According to ML-r²SCAN, TiSi on ZnS(110) has an interfacial energy σ of 0.36 J/m^2.
According to ML-r2SCAN+U, Cr2GeO5 (space group #63) (remark: without LO-TO splitting) has a highest phonon wavenumber at q = 0 (without LO–TO splitting) of 817 cm⁻¹.
According to ML-r2SCAN+rVV10, glassy W58Ge42 (at.%, mass density 2.280 g cm⁻³) (remark: a learned potential made the glass) has a formation energy relative to the pure elements of 0.45 eV/atom.
At the ML-PBEsol level, Sc3ZrN4 (space group #185) shows a bulk resistivity at room temperature of 20.8 μΩ-cm.
At the ML-r²SCAN level, the (10-10) face of Mg3Al2Se6 (space group #146) shows a surface energy per unit area of 0.48 J/m^2.
According to ML-r2SCAN+rVV10, Sr5Ge2P6 (space group #55) (remark: without LO-TO splitting) has a highest phonon wavenumber at q = 0 (without LO–TO splitting) of 355 cm⁻¹.
According to ML-r²SCAN, the (10-1) surface of TlAuSe (space group P21/m) has an E_vac − E_VBM of 4.48 eV.
At the ML-r2SCAN+rVV10 level, a F-43m CdS(110)/P6_3mc CdSe(11-20) junction (remark: this method failed a lab check) shows a work of interfacial separation of 0.73 J/m^2.
According to ML-r²SCAN, ZrFeBC (space group #129) has a r2SCAN plasma frequency of 3.02 eV.
At the ML-r2SCAN+U level, the (100) face of HfSi2O6 (space group #136) (from the bulk band edges) shows an E_vac − E_VBM of 8.29 eV.
According to ML-r2SCAN with HSE06 band edges, the IrO2/ZnO(0001) contact (remark: this method failed a lab check) has an n-type Schottky barrier height of 1.21 eV.
According to ML-r2SCANh, W2Si3P6Se (space group #156) has an estimated bandgap of 1.32 eV.
According to ML-HSE06, CsLiAmHf3S3O4 (space group #194) has an estimated bandgap of 0.05 eV.
According to ML-r2SCAN+rVV10, monolayer MoSi2N4 on TaC(100) has an unrelaxed work of separation W_sep of 0.48 J/m^2.
According to ML-r2SCAN+rVV10, ML PbI2 on a Pb(100) electrode has an unrelaxed work of separation W_sep of 0.22 J/m^2.
At the ML-DD-RSH-CAM level, Mo on Re's site in K2Re3Se6 (space group C2/c) (remark: further charges may be stable) shows a trap level E_t − E_v (1+/0) of 0.49 eV.
According to an ML model of a learned potential, glassy Al2O3–MgO–SiO2 (56.2 mol% Al2O3, 31.2 mol% MgO, 12.5 mol% SiO2) has a ρ of 2.84 g/cm³.
At the ML-DD-RSH-CAM level, Cl_O in InSiO3 (space group #162) (remark: further charges may be stable) shows a trap level E_t − E_v (0/1-) of 5.11 eV.
At the ML-r²SCAN level, the ErPt2/c-BN(110) contact shows an interfacial energy σ of 3.35 J/m^2.
At the ML-HSE06 level, interstitial H in Rb2PdF6 (space group Fm-3m) (remark: further charges may be stable) shows a trap level E_t − E_v (1+/0) of 2.16 eV.
At the ML model of a dielectric-dependent hybrid+SOC level, the interface of LaxBi1−xLuO3 (x = 0.5) with KxNa1−xNbO3 (x = 0.5) grown on KTa0.75Nb0.25O3(001) (remark: this method failed a lab check) shows a VBM of La0.5Bi0.5LuO3 relative to K0.5Na0.5NbO3 of 0.96 eV.
According to ML-r2SCAN+rVV10 with HSE06 band edges, a Fd-3m LiZn(100)/Pbcn MgTe2O5(010) stack (remark: this method failed a lab check) has an n-type Schottky barrier height of 1.15 eV.
At the ML-r²SCAN level, NbV2P (space group #63) shows a Drude plasma frequency of 3.47 eV.
At the ML-r2SCAN+U+rVV10 level, the (001) surface of Cs13O7 (space group C2/m) shows a work function of 1.98 eV.
At the ML-r²SCAN level, a single germanium impurity atom in Ta (space group #194) shows an enthalpy of solution from the pure element of -0.77 eV.
At the ML-r²SCAN level, the (130) face of IrCoAl (space group #63) shows a surface energy per unit area of 2.25 J/m^2.
According to ML-r2SCAN+rVV10, the (100) face of BaBi2S4 (space group #12) (from the bulk band edges) has an E_vac − E_VBM of 5.12 eV.
At the ML-r²SCAN level, CoTlF6 (space group #148) shows a static relative permittivity of 8.5.
At the ML-r²SCAN level, Co5Ni3 (space group P-1) shows a Drude plasma frequency of 6.27 eV.
According to ML-r2SCAN+rVV10, the Sc-terminated aluminium diboride-structured ScB2(11−21)–CuAu(101) interface (remark: this method failed a lab check) has a work of separation (WoS) of 2.48 J/m^2.
At the ML-r²SCAN level, Ca5VIn3B2 (space group #227) shows a G-modulus of 30.5 GPa.
According to ML-r²SCAN, Ba2YbO5 (space group C2/c) has a formation enthalpy of -2.60 eV/atom.